These calculated values have been blurred a little, so none is exact

crystal  space group  system  theory  remark  result
beta-carborundum  -  substitutional O on the C site adjacent to a C-on-Si antisite defect  approximate HSE06  -  Eb ((C_Si-O_C)⁺ formed from C_Si⁰ + O_C⁺, energy released on pairing) 2.43 eV
gallium mononitride (GaN)  -  Ga monovacancy adjacent to substitutional As on the N site  approximate HSE06  As_N–v_Ga can rearrange into a lower defect  Eb ((As_N-V_Ga)³⁻ formed from As_N⁰ + V_Ga³⁻, energy released on pairing) 1.75 eV
monoclinic ZrO2  P21/c  Ca on Zr's site next to Ca on Zr's site  approximate HSE06  the host may rearrange around Ca_Zr–Ca_Zr(-2)  transition level ε(2-/4-) measured from the VBM 2.03 eV
magnesium monoxide (MgO)  -  interstitial Ti (Ti_i) diffusion, charge state +4  approximate r2SCAN  In r2SCAN another form that isn't compact lies up to 0.3 eV below the one that the barrier counts from  migration barrier for 3D diffusion 3.04 eV
ZnO  P63mc  Zr migration by the interstitial mechanism, wurtzite, charge +4  approximate r2SCAN  In r2SCAN another form that isn't compact lies up to 0.4 eV below the one that the barrier counts from  energy barrier for migration within the (0 0 1) plane 1.29 eV
sapphire (aluminum(III) oxide)  -  substitutional Mg on the Al site adjacent to substitutional F on the O site  approximate HSE06  -  transition level ε(+/0) measured from the VBM 0.68 eV
HfO2  Pca21  C on O's site next to C on O's site  approximate HSE06  the host may rearrange around C_O–C_O(+8); C_O–C_O(+8) may not be converged; the host may rearrange around C_O(+4); a level of C_O–C_O may be missing  Eb ((C_O-C_O)⁸⁺ formed from C_O⁴⁺ + C_O⁴⁺, energy released on pairing) -0.74 eV
monoclinic gallium sesquioxide  -  substitutional F on the O site adjacent to substitutional Ca on the Ga site  approximate HSE06  -  Eb (Fermi level at the conduction band minimum, energy released on pairing) 0.97 eV
cubic calcium difluoride  -  substitutional Na on the Ca site adjacent to substitutional Na on the Ca site  approximate HSE06  -  Eb ((Na_Ca-Na_Ca)⁻ formed from Na_Ca⁻ + Na_Ca⁰, energy released on pairing) 0.12 eV
α-quartz silicon(IV) oxide  P3221, no. 154  substitutional Mg on the Si site adjacent to substitutional C on the Si site  approximate HSE06  C_Si–Mg_Si can rearrange into a lower defect; some electrons of C_Si(-2) may be the host's own; the host may rearrange around C_Si(-2)  Eb (Fermi level at the conduction band minimum, energy released on pairing) 0.31 eV
monoclinic ordered Hf0.5Zr0.5O2  Pc, no. 7  zirconium–oxygen divacancy, ordered alloy  approximate HSE06  the host may rearrange around v_O–v_Zr(+2); a lower state of v_O–v_Zr(+2) may be missing; the host may rearrange around v_O–v_Zr(+1)  transition level ε(2+/+) measured from the VBM 1.26 eV
sinoite (disilicon dinitride oxide)  -  substitutional F on the O site adjacent to substitutional F on the O site  approximate HSE06  -  Eb ((F_O-F_O)⁰ formed from F_O⁻ + F_O⁺, energy released on pairing) 0.44 eV
alpha-quartz germanium(IV) oxide  P3121, no. 152  oxygen divacancy  approximate HSE06  v_O–v_O(+2) may not be converged  Eb ((V_O-V_O)²⁺ formed from V_O⁰ + V_O²⁺, energy released on pairing) 0.47 eV
C-type yttrium sesquioxide  -  substitutional Si on the Y site adjacent to substitutional Hf on the Y site  approximate HSE06  -  transition level ε(0/-) measured from the VBM 4.88 eV
c-boron nitride  -  substitutional C on the B site adjacent to substitutional Be on the B site  approximate HSE06  -  Eb (Fermi level in the middle of the gap, energy released on pairing) 0.88 eV
c-diindium trioxide  -  In monovacancy adjacent to substitutional Ga on the In site  approximate HSE06  -  transition level ε(0/-) measured from the VBM 2.35 eV
garnet Y3Al5O12  -  interstitial Fe (Fe_i) diffusion, charge state +3, unpaired electrons: 5  approximate HSE06  -  migration barrier for 3D diffusion 0.64 eV
zinc monoselenide (ZnSe)  -  interstitial Ga (Ga_i) diffusion, charge state +1  approximate r2SCAN  -  migration barrier for 3D diffusion 0.83 eV
gallium(III) antimonide (GaSb)  -  interstitial Al (Al_i) diffusion, charge state +1  approximate HSE06  -  migration barrier for 3D diffusion 1.94 eV
β-trisilicon tetranitride  -  Si-on-N antisite defect adjacent to substitutional B on the Si site  approximate HSE06  B_Si–Si_N can rearrange into a lower defect  transition level ε(2+/+) measured from the VBM 2.12 eV
rhombohedral LaAlO3  R-3c  Ca on La's site next to Hf on Al's site  approximate HSE06  -  Eb (Fermi level in the middle of the gap, energy released on pairing) 0.17 eV
aluminium nitride (AlN)  -  Al monovacancy adjacent to substitutional C on the N site  approximate HSE06  C_N–v_Al(+3) can rearrange into a lower defect; C_N–v_Al(+3) may not be converged; C_N–v_Al can rearrange into a lower defect; v_Al can rearrange into a lower defect  Eb ((C_N-V_Al)³⁺ formed from C_N⁺ + V_Al⁺ + h⁺, energy released on pairing) 6.57 eV
diamond (carbon)  -  C interstitial adjacent to substitutional Sn  approximate HSE06  Sn_C–C_i(-2) may not be converged  Eb ((Sn_C-C_i)²⁻ formed from Sn_C⁰ + C_i²⁻, energy released on pairing) 3.05 eV
elemental silicon (Si)  -  substitutional S adjacent to substitutional As  approximate HSE06  -  Eb ((As_Si-S_Si)⁰ formed from As_Si⁺ + S_Si⁰ + e⁻, energy released on pairing) 1.48 eV